Estimates, from a fitted model

Columns: ML-estimated χ [electron volts]; ML-estimated Young's modulus [GPa]; ML-estimated incompressibility [GPa]; ML-estimated average volume per atom [Å³]; ML-estimated energy of formation [eV/atom]
KRe2Cl9: 5.03, 18.2, 13.5, 26.2, -1.05
GeTe0.9S0.1: 4.28, 51, 36.3, 26.7, -0.22
RbAg: 1.97, 12.7, 10.6, 39.6, 0.06
monoclinic H$_8$AuC$_2$S$_2$ClO$_4$ [C2/c]: 3.75, 16.6, 13.4, 12.21, -0.58
H$_6$CGeNCl$_3$: 2.88, 13.1, 10.4, 14.35, -0.51
ZnAg$_2$GeSe$_4$: 4.83, 46.8, 51, 24.4, -0.39
monoclinic HC$_3$SNCl$_2$ [P2$_1$/c]: 3.79, 12.4, 9.6, 16.44, 0.04
KSi$_2$: 2.53, 42.7, 29.8, 25.8, -0.11